CoSi₂ (110)–1L InSe interface by ML-r²SCAN+rVV10 with HSE06 band edges (remark: this method failed a lab check) => φBn 0.51 eV
NbN (100)–1L MoSi₂N₄ interface by ML-r²SCAN+rVV10 with HSE06 band edges (remark: this method failed a lab check) => φBn -0.15 eV
Ru (112̄0)–1L WSi₂N₄ interface by ML-r²SCAN+rVV10 with HSE06 band edges (remark: this method failed a lab check) => φBn 0.57 eV
monolayer ZrNCl on Ir(110) by ML-r²SCAN+rVV10 with HSE06 band edges (remark: this method failed a lab check) => φBn 0.12 eV
Cu (111)–1L GeS interface by ML-r²SCAN+rVV10 with HSE06 band edges (remark: this method failed a lab check) => φBn 0.99 eV
monolayer ZrSe2 on Ti2CCl2 by ML-r²SCAN+rVV10 with HSE06 band edges (remark: this method failed a lab check) => φBn 0.23 eV
In (001)–1L WSe₂ interface by ML-r²SCAN+rVV10 with HSE06 band edges (remark: this method failed a lab check) => φBn 0.67 eV
Ca₂N–1L MoSSe (S side down) interface by ML-r²SCAN+rVV10 with HSE06 band edges (remark: this method failed a lab check) => φBn 0.42 eV